compound & space group & method & result \\
\hline
ordered Mg$_{0.6}$Zn$_{0.4}$O & C2/m, monoclinic & ML-r2SCAN & hole mass 1.77 m_e \\
Ba1 F5 Lu1 & C2/c, monoclinic & ML-r2SCAN+U & hole mass 9.6 m_e \\
C4H16N2O10 & P-1 & ML-r2SCAN+rVV10 & hole mass 14.2 m_e \\
K1 O6 Sb1 W1 & Ima2, orthorhombic & ML-r2SCAN & hole mass 3.19 m_e \\
Al2 Co1 O5 & C2/c, monoclinic & ML-r2SCAN+U & hole mass 3.18 m_e \\
Ag1 As2 Ga3 Se2 & P$\bar{4}$m2, tetragonal & ML-HSE06 with spin-orbit coupling where it matters, averaged at 300 K, over all directions & mean hole mass in HSE06 0.56 mₑ \\
Cl1 I5 K6 & C2/m, monoclinic & ML-r2SCAN+rVV10 & hole mass 2.55 m_e \\
Cs2NaAu3F12 & R-3 & ML-r2SCAN & hole mass 13.0 m_e \\